A fitted model's guesses for possibly hypothetical materials:

ML-r2SCAN run on intermetallic LaRuIn2 in Cmcm, #63 finished: average elastic wave velocity v_m = 2.03 km s⁻¹
ML-r2SCAN run on La7YBeAlIr7 in I-4m2, #119 finished: average elastic wave velocity v_m = 1.63 km s⁻¹
ML-r2SCAN run on Tb3CuTeSe7 in P63, #173 finished: average elastic wave velocity v_m = 2.15 km s⁻¹
ML-r2SCAN run on Sc4InGeSi2 in P-6m2 finished: average elastic wave velocity v_m = 3.69 km s⁻¹